Co on In's site in In2SbP in I-42d was studied in an ML model of the study of a defect (r²SCAN+rVV10, against HSE06's band edges) (remark: further charges may be stable), where its formation energy of the defect with the Fermi level at mid-gap, under growth conditions that favour it equals 2.04 eV.
The (101) surface of C8 N8 Ni2 W1 in I4/mcm, tetragonal was studied in ML-DFT-r2SCAN, where its ionisation energy equals 5.85 eV.
Substitutional Hf on the Al site in andalusite (Al2SiO5) was studied in ML-DD-RSH-CAM (remark: further charges may be stable), where its (+/0) level relative to the valence band maximum equals 7.76 eV.
Within ML-DFT-r2SCAN, La2 O2 S1 in P63/mmc, hexagonal is found to have an estimated bandgap energy of 3.14 eV.
Within ML-r²SCAN+rVV10, K1 Nd4 Rb2 Te8 Tl1 in C2/m, monoclinic is found to have a compression modulus of 30.4 GPa.
Within ML-r²SCAN+rVV10, Cu1 In1 S4 Y2 in Cmcm, orthorhombic is found to have a ΔHf of -1.63 eV/atom.
Within ML-DFT-r2SCAN, As in the Au matrix (T = 650 K) is found to have a free energy of solute segregation to grain boundaries of -0.38 eV.
Mg4V3O7 in C2/m (at 300 K) was studied in ML-r²SCAN+U, where its isotopically pure lattice thermal conductivity equals 26.6 W/(m K).